PdAu2SiSe4 (Ibam), P on Si's site by ML-r2SCAN+rVV10 with HSE06 band edges (remark: further charges may be stable) → (0/+1) defect level above the top of the valence band 1.01 eV
ScRh on a Ga$_2$AsP (001) substrate by ML-r2SCAN meta-GGA → specific interfacial energy 0.49 J/m^2